Properties predicted by machine learning for known or invented materials.

ML-r2SCAN + spin-orbit coupling run on cubic SnHfRa2O6 (Fm-3m) finished: conduction spin splitting = 0.0 meV
ML-r2SCAN meta-GGA run on orthorhombic Ag2As5 (Pna2_1) finished: cohesive energy = 2.78 eV/atom
ML-HSE06 hybrid DFT run on orthorhombic Te2SO7 (Pmn2_1), antimony on the tellurium site (Sb(Te)) (remark: further charges may be stable) finished: transition level below conduction band (+1/0) = 3.49 eV
ML-r2SCAN meta-GGA run on rhombohedral Ti3RhMg2Te8 (R-3m) finished: density = 5.50 g/cm³
ML-r2SCAN meta-GGA run on orthorhombic Mn3Mo2Si5 (Ibam) finished: reflectance (450 nm) = 46.7 %
ML-r2SCAN meta-GGA run on tetragonal PdCuCo2Si2 (P4mm) finished: interband ε2 (0.5 eV) = 24.3
ML-r2SCAN meta-GGA run on tetragonal PtIrLaMg (I4mm) finished: interband ε2 (1.5 eV) = 29.3
ML-r2SCAN+rVV10 run on tetragonal SnTl2O4 (I4/mmm) finished: volume = 15.1 Å³ per atom
ML-r2SCAN meta-GGA run on orthorhombic RhTi2Ta (Amm2) finished: mean interband ε2 from 800 to 2500 nm = 53.3
ML-r2SCAN meta-GGA run on Sr2La4CuPtO10 (Cmmm) finished: vibrational free energy (100 K) = 45.2 meV/atom
ML-HSE06 hybrid DFT run on tetragonal AlNaGeO4 (I-4) finished: reflectance below the gap = 0.0470
ML-r2SCAN meta-GGA run on orthorhombic Fe2Ga3Cr6V20 (Amm2) finished: vibrational free energy (100 K) = 38.9 meV/atom
ML-r2SCAN+rVV10 run on monoclinic LaSr2NaS4 (P2/m) finished: volume = 26.2 Å³ per atom
ML-r2SCAN+rVV10 run on CaZrNi2 (R3m) finished: reflectance (450 nm) = 47.4 %
ML-r2SCAN shifted to the HSE06 gap run on orthorhombic CdMgS2 (Pmc2_1) finished: direct absorption at 589 nm = 0.0 per μm
ML-r2SCAN meta-GGA run on tetragonal Cu2Ba2SeSF2 (P4mm) finished: distance to the next conduction band = 0.30 eV